# Approximate values from a learned model (not calculations)

When As vacancy in AuGeAs (space group C2) is calculated with ML-HSE06 (remark: further charges may be stable), the (+1/0) level relative to the valence band maximum is 0.35 eV.